These calculated values have been blurred a little, so none is exact

compound	space group	system	functional	migration barrier within the (0 0 1) plane [eV]
trigonal La2O3	P-3m1	vacancy-mediated nitrogen diffusion on the oxygen sublattice, hexagonal, q = +1	approximate r²SCAN	1.12